Estimates for ideal, clean interfaces

* Pd₃Sn(100)/tetragonal PbTiO₃(100) interface: surrogate r2SCAN+rVV10 (remark: this method failed a lab check: work of separation) work of separation 1.78 J/m²
* TaNi₃(010)/Si(100) interface: surrogate r2SCAN+rVV10 (remark: this method failed a lab check: work of separation) work of separation 4.34 J/m²